Source of all values: a machine-learned model estimating the named method's output, not calculations or measurements. Some random noise has been added.

Based on surrogate r²SCAN, the segregation energy per dopant atom for a single Cr interstitial at the boundary between Si(110) and a film of Al (remark: an idealized interface) is estimated at about -1.59 eV.
For a system consisting of substitutional Be at the interface between a-Ga0.7La0.3O1.5 and Si(100) (remark: an idealized interface; a learned potential made the glass), the surrogate r²SCAN segregation energy per atom (most stable interface position minus a position inside the semiconductor) is about -0.7 eV.
The surrogate HSE data give the binding energy (positive if they attract) (between neutral defects) for Mo on Ge's site next to interstitial Ta in diamond-cubic Ge (Fd-3m) as 2.35 eV.
When the Pt(111)-on-TiSi-terminated Ti5Si3(0001) interface carrying a sheet density of 1.0e15 Mg atoms per cm² (remark: this method has passed no lab check, and failed one on pairs that react) is treated with surrogate r²SCAN+rVV10, the work of separation (relaxed, with the impurity staying on whichever surface gives the lower energy) is about 2.4 J m-2.
Surrogate r²SCAN+rVV10 | Ir(001) bonded to β-gallia-type Ga2O3(100) with 7.1e14 F atoms per square centimetre in between (remark: this method failed a lab check: a work of adhesion's change between two substrates) | film-substrate work of separation (including relaxation, with the impurity remaining on the surface where it is more stable) | about 0.7 J m-2
Within the surrogate HSE approximation, the binding energy of the complex (neutral defects, isolated defects minus complex) for the (Hf_i + v_Se) complex in 2H-WSe2 (P6_3/mmc, hexagonal) takes the value about 2.6 eV.
Evaluating the incremental binding energy (separate cluster and interstitial minus the combined complex, all neutral) for an extra Pt atom between lattice sites trapped by the In3V cluster in diamond-cubic Ge (Fd-3m) with surrogate HSE gives 2.5 eV.
Q: What is the surrogate HSE binding energy of the complex (positive means attraction) for neutral defects for Cr_i–Zr_i in beta-gallia (C2/m)? A: -0.39 eV.
